Surrogate-model predictions

ML-predicted DFT-HSE06 gives the complex formed by zirconium substituting for silicon and arsenic substituting for carbon in 4H-SiC a binding energy (positive if they attract) (As_C(+1) + Zr_Si(-1) + e⁻ → As_C–Zr_Si(-1)) of 0.87 eV.